Estimates, from a fitted model

For each compound: ML-estimated polycrystalline shear modulus [GPa]; ML-estimated Debye temperature θ_D [K]; ML-estimated atomic volume [Å³]
NbPO<sub>4</sub>, 44.3 454 12.7
GaNdSe<sub>3</sub>, 26.5 235 25
Zr2TeC, 81 406 17.9
Pd<sub>3</sub>Sn<sub>4</sub>, 35.8 234 20
Fe<sub>2</sub>GeC, 75 434 10.6
Na<sub>0.9</sub>Ag<sub>0.1</sub>Br, 10.1 203 27
MnEu<sub>2</sub>Sb<sub>2</sub> (P6<sub>3</sub>/mmc, No. 194), 24.4 196 31
Fe<sub>0.96</sub>Ni<sub>0.04</sub>, 75 453 11.8
TiGe, 77 473 16.1
Co<sub>6</sub>Li<sub>2</sub>Si<sub>5</sub>H<sub>6</sub>O<sub>20</sub>, 43.7 535 10.0
VCrS<sub>4</sub>, 30.4 332 17.4
I<sub>2</sub>O<sub>7</sub>, 23.7 275 14.4
VCoNi, 88 477 11.5
Li<sub>2</sub>BRu, 28.8 354 13.8
FeKSi<sub>2</sub>O<sub>6</sub>, 40.0 497 13.1
Ta2Pd, 72 268 16.8